Machine-learning estimates, not calculations

formula & functional & remark & interface separation energy [J/m²] \\
\hline
YCu5 (0001) [P6/mmm] on a MgBe2N2 (0001) [P-3m1] substrate & ML-r²SCAN+rVV10 & this method failed a lab check: work of separation & 1.7 \\
CrO2 (101) [P4_2/mnm] on a TiW (111) [Fd-3m] [bcc (111)] substrate & ML-r²SCAN+rVV10 & - & 5.3 \\
ZnS (111)A [F-43m] on a Sb2Te3 (0001) [R-3m] substrate & ML-r²SCAN+rVV10 & - & 0.3 \\
Cu3Au (100) [Pm-3m] on a Zr5Te4 (110) [I4/m] substrate & ML-r²SCAN+rVV10 & - & 1.7 \\
Fe (110) [Im-3m] on a LaGa2 (0001) [P6/mmm] substrate & ML-r²SCAN+rVV10 & - & 3.2 \\
ErAs (100) [Fm-3m] on a Hf2Si (211) [I4/mcm] substrate & ML-r²SCAN+rVV10 & - & 2 \\
ScAl3 (100) [Pm-3m] on a SrHfO3 (010) [Pnma] substrate & ML-r²SCAN+rVV10 & this method failed a lab check: work of separation & 1.8 \\
Nb2Se (100) [C2/m] on a GaF3 (10-14) [R-3c] substrate & ML-r²SCAN+rVV10 & this method failed a lab check: work of separation & 1.3 \\
Pnma GeS(100) on F-43m ZnSe(110) & ML-r²SCAN+rVV10 & - & 0.3 \\
Pt2Ge3 (100) [Pnma] on a HfSiO4 (100) [I4_1/amd] substrate & ML-r²SCAN+rVV10 & this method failed a lab check: work of separation & 0.9 \\
TiSi (001) [Pnma] on a PrCuS2 (001) [P2_1/c] substrate & ML-r²SCAN+rVV10 & this method failed a lab check: work of separation & 1.6 \\
P63/mmc BN(0001) on I41/a BaAu2O4(110) & ML-r²SCAN+rVV10 & - & 0.6 \\